Machine-learning estimates, not calculations

{"formula": "Au(001) on a PtSi(011) (MnP structure) substrate", "xc": "surrogate r2SCAN+rVV10", "remark": "this method has passed no lab check, and failed one on pairs that react", "work of separation [J/m²]": 2.45}
{"formula": "film of cubic ZrRh3(100) on tetragonal GeO2(100)", "xc": "surrogate r2SCAN+rVV10", "remark": "this method failed a lab check: work of separation", "work of separation [J/m²]": 2.39}
{"formula": "Im-3m Ta(111) on R-3c Al2O3(0001)", "xc": "surrogate r2SCAN+rVV10", "remark": "this method failed a lab check: work of separation", "work of separation [J/m²]": 3.43}
{"formula": "film of tetragonal ZrAl3(001) on CrB-type NiB(111)", "xc": "surrogate r2SCAN+rVV10", "work of separation [J/m²]": 3.05}
{"formula": "film of WC-type ZrTe(10-10) on Pu2C3-type Y2C3(100)", "xc": "surrogate r2SCAN+rVV10", "work of separation [J/m²]": 1.28}
{"formula": "film of tetragonal YB4(110) on cubic SrMg(111)", "xc": "surrogate r2SCAN+rVV10", "work of separation [J/m²]": 2.7}
{"formula": "film of hexagonal Ru(10-10) on cubic AgBr(100)", "xc": "surrogate r2SCAN+rVV10", "remark": "this method failed a lab check: work of separation", "work of separation [J/m²]": 1.83}
{"formula": "film of rhombohedral Sb(0001) on hexagonal NiSb(10-10)", "xc": "surrogate r2SCAN+rVV10", "work of separation [J/m²]": 0.51}